Rough figures, taken from calculations and perturbed at random

polar orthorhombic HfO2, Si_Hf substitution next to Ti at a Hf site
functional: approximate HSE06
transition level above valence band (+1/0): 0.46 eV